Output of a DFT surrogate (not first-principles results)

Within an ML model of a dielectric-dependent hybrid+SOC, the LaScO3/AgNbO3 heterojunction, coherently strained to (001)-oriented SrTiO3 (remark: this method failed a lab check) is found to have a valence band offset (LaScO3 relative to AgNbO3) of -0.83 eV.
Within an ML model of a dielectric-dependent hybrid+SOC, the BaHf0.5Ti0.5O3/BaHf0.5Sn0.5O3 heterojunction, coherently strained to (001)-oriented GdScO3 (remark: this method failed a lab check) is found to have a valence band offset (BaHf0.5Ti0.5O3 relative to BaHf0.5Sn0.5O3) of 0.44 eV.
Within an ML model of a dielectric-dependent hybrid+SOC, the β-Al0.5In0.5GaO3/β-Al0.75In0.25GaO3 heterojunction, coherently strained to (010)-oriented β-AlIn0.25Ga0.75O3 (remark: this method failed a lab check) is found to have a valence band offset (β-Al0.5In0.5GaO3 relative to β-Al0.75In0.25GaO3) of 0.21 eV.
the β-AlIn0.25Ga0.75O3/β-Al1.25In0.25Ga0.5O3 heterojunction, coherently strained to (010)-oriented β-AlGaO3 was studied in an ML model of a dielectric-dependent hybrid+SOC (remark: this method failed a lab check), where its valence band offset (β-AlIn0.25Ga0.75O3 relative to β-Al1.25In0.25Ga0.5O3) equals 0.08 eV.
Within an ML model of a dielectric-dependent hybrid+SOC, the β-Al0.75In0.25GaO3/β-Al0.5In0.25Ga1.25O3 heterojunction, coherently strained to (−201)-oriented β-Lu2O3 (remark: this method failed a lab check) is found to have a valence band offset (β-Al0.75In0.25GaO3 relative to β-Al0.5In0.25Ga1.25O3) of -0.09 eV.
Within an ML model of a dielectric-dependent hybrid+SOC, the YInO3/PbTiO3 heterojunction, coherently strained to (001)-oriented KNbO3 (remark: this method failed a lab check) is found to have a valence band offset (YInO3 relative to PbTiO3) of -1.01 eV.
Within an ML model of a dielectric-dependent hybrid+SOC, the NaSbO3/NaTaO3 heterojunction, coherently strained to (001)-oriented SrHf0.75Ti0.25O3 (remark: this method failed a lab check) is found to have a valence band offset (NaSbO3 relative to NaTaO3) of -0.36 eV.
Within an ML model of a dielectric-dependent hybrid+SOC, the K0.5Na0.5NbO3/LaScO3 heterojunction, coherently strained to (001)-oriented SrTiO3 (remark: this method failed a lab check) is found to have a valence band offset (K0.5Na0.5NbO3 relative to LaScO3) of -0.11 eV.
Within an ML model of a dielectric-dependent hybrid+SOC, the SrHfO3/KNb0.5Sb0.5O3 heterojunction, coherently strained to (001)-oriented KTaO3 (remark: this method failed a lab check) is found to have a valence band offset (SrHfO3 relative to KNb0.5Sb0.5O3) of 0.03 eV.
Within an ML model of a dielectric-dependent hybrid+SOC, the SrZr0.5Ti0.5O3/SrHfO3 heterojunction, coherently strained to (001)-oriented AgSbO3 (remark: this method failed a lab check) is found to have a valence band offset (SrZr0.5Ti0.5O3 relative to SrHfO3) of 0.27 eV.
Within an ML model of a dielectric-dependent hybrid+SOC, the β-Al1.5Ga0.5O3/β-Al0.75Ga1.25O3 heterojunction, coherently strained to (001)-oriented β-Al0.5Ga1.5O3 (remark: this method failed a lab check) is found to have a valence band offset (β-Al1.5Ga0.5O3 relative to β-Al0.75Ga1.25O3) of -0.22 eV.
the β-Al1.25Ga0.75O3/β-Al1.5In0.5O3 heterojunction, coherently strained to (010)-oriented β-Al0.75Ga1.25O3 was studied in an ML model of a dielectric-dependent hybrid+SOC (remark: this method failed a lab check), where its valence band offset (β-Al1.25Ga0.75O3 relative to β-Al1.5In0.5O3) equals 0.16 eV.
NaTa0.5Sb0.5O3/BaSn0.5Ti0.5O3 on NdScO3(001) was studied in an ML model of a dielectric-dependent hybrid+SOC (remark: this method failed a lab check), where its valence band offset (NaTa0.5Sb0.5O3 relative to BaSn0.5Ti0.5O3) equals -0.24 eV.
Within an ML model of a dielectric-dependent hybrid+SOC, the KTa0.25Nb0.75O3/Ca0.5Ba0.5SnO3 heterojunction, coherently strained to (001)-oriented Ca0.5Pb0.5HfO3 (remark: this method failed a lab check) is found to have a valence band offset (KTa0.25Nb0.75O3 relative to Ca0.5Ba0.5SnO3) of 0.74 eV.
Within an ML model of a dielectric-dependent hybrid+SOC, the Ba0.5Sr0.5Sn0.25Ge0.75O3/LaGa0.25Sc0.75O3 heterojunction, coherently strained to (001)-oriented SrTiO3 (remark: this method failed a lab check) is found to have a valence band offset (Ba0.5Sr0.5Sn0.25Ge0.75O3 relative to LaGa0.25Sc0.75O3) of -0.13 eV.
Within an ML model of a dielectric-dependent hybrid+SOC, the K0.5Ag0.5TaO3/LaInO3 heterojunction, coherently strained to (001)-oriented SrHf0.25Ti0.75O3 (remark: this method failed a lab check) is found to have a valence band offset (K0.5Ag0.5TaO3 relative to LaInO3) of 0.05 eV.
the PbZrO3/NaNbO3 heterojunction, coherently strained to (001)-oriented LaAlO3 was studied in an ML model of a dielectric-dependent hybrid+SOC (remark: this method failed a lab check), where its valence band offset (PbZrO3 relative to NaNbO3) equals 1.30 eV.
LaGa0.75Lu0.25O3/PbHf0.5Ti0.5O3 on NdScO3(001) was studied in an ML model of a dielectric-dependent hybrid+SOC (remark: this method failed a lab check), where its valence band offset (LaGa0.75Lu0.25O3 relative to PbHf0.5Ti0.5O3) equals -0.78 eV.
Within an ML model of a dielectric-dependent hybrid+SOC, β-AlIn0.5Ga0.5O3/β-Al0.5In0.5GaO3 on β-Ga2O3(−201) (remark: this method failed a lab check) is found to have a valence band offset (β-AlIn0.5Ga0.5O3 relative to β-Al0.5In0.5GaO3) of -0.19 eV.
Within an ML model of a dielectric-dependent hybrid+SOC, PbHfO3/Ba0.5Pb0.5TiO3 on PbSnO3(001) (remark: this method failed a lab check) is found to have a valence band offset (PbHfO3 relative to Ba0.5Pb0.5TiO3) of 0.11 eV.
Within an ML model of a dielectric-dependent hybrid+SOC, the SrSnO3/AgTaO3 heterojunction, coherently strained to (001)-oriented BaSnO3 (remark: this method failed a lab check) is found to have a valence band offset (SrSnO3 relative to AgTaO3) of -1.00 eV.
Within an ML model of a dielectric-dependent hybrid+SOC, the β-AlGaO3/β-Al1.5Ga0.5O3 heterojunction, coherently strained to (001)-oriented β-Ga2O3 (remark: this method failed a lab check) is found to have a valence band offset (β-AlGaO3 relative to β-Al1.5Ga0.5O3) of 0.17 eV.
β-Al0.5In0.5GaO3/β-In0.25Ga1.75O3 on β-Ga2O3(−201) was studied in an ML model of a dielectric-dependent hybrid+SOC (remark: this method failed a lab check), where its valence band offset (β-Al0.5In0.5GaO3 relative to β-In0.25Ga1.75O3) equals 0.27 eV.
the β-Al0.75In0.5Ga0.75O3/β-AlGaO3 heterojunction, coherently strained to (010)-oriented β-In0.25Ga1.75O3 was studied in an ML model of a dielectric-dependent hybrid+SOC (remark: this method failed a lab check), where its valence band offset (β-Al0.75In0.5Ga0.75O3 relative to β-AlGaO3) equals 0.01 eV.